These calculated values have been blurred a little, so none is exact

When F on O's site next to Ga on Zr's site in monoclinic ZrO2 (space group P21/c) is calculated with approximate HSE06 (remark: the host may rearrange around F_O–Ga_Zr(+2); the host may rearrange around Ga_Zr(+1)), the stabilization energy of the pair in F_O(+1) + Ga_Zr(+1) → F_O–Ga_Zr(+2) is 0.2 eV.

We ran approximate HSE06 on one Mn atom in place of a host Ga atom next to the B_Ga substitutional defect in wurtzite GaN (space group P63mc) and found that its binding energy (Fermi level at mid-gap) is 0.1 eV.

When Sn on Hf's site next to interstitial H in m-HfO2 is calculated with approximate HSE06, the thermodynamic charge transition level (+1/-1) from the valence band is 4.28 eV.

When N substituting for O paired with Sc on the Hf site in HfZrO4 (space group Pc) (an ordered alloy) is calculated with approximate HSE06, the pair binding energy at total charge 0 is 0.21 eV.